Properties predicted by machine learning for known or invented materials (not simulated directly).

Q: What does ML-r²SCAN+U and PBEsol+U give for cobalt(II) orthosilicate (Co₂SiO₄) (Immm, #71)?
A: The high-frequency dielectric constant is 4.39.

Q: What does ML-r2SCAN give for C₁₃H₁₉NO₄ (P2₁2₁2, #18)?
A: The r2SCAN electronic dielectric constant is 2.48.

Task: estimate the ML-r2SCAN result for BaGe₄MgSn₄Te₁₀ (C2/c, #15).
Answer: r2SCAN electronic dielectric constant 20.8

Q: What does ML-r2SCAN give for Ge₃O₁₅Pb₅Ti₂ (Cm, #8)?
A: The high-frequency dielectric constant is 5.65.

Task: estimate the ML-r²SCAN+U and HSE06 result for Na2Ni3As2O8(OH)2 (C2/m).
Answer: high-frequency dielectric constant 3.08

Task: estimate the ML-HSE06 result for ilesite (MnSO₄·4H₂O).
Answer: high-frequency dielectric constant 2.35

Task: estimate the ML-r2SCAN result for Zn2Ge3O8 (Cc).
Answer: r2SCAN electronic dielectric constant 3.82

Task: estimate the ML-HSE06 result for elpasolite CrF₆KRb₂.
Answer: high-frequency dielectric constant 2.09